{"formula": "orthorhombic Co24OsCa23", "sg": "Cmmm, no. 65", "xc": "ML-r2SCAN", "magnetic moment [μB per atom]": 0.594}
{"formula": "UAsTe", "sg": "I4/mmm", "xc": "ML-r2SCAN+rVV10", "resistivity times mean free path along best axis [×10⁻¹⁶ Ω m²]": 20.5}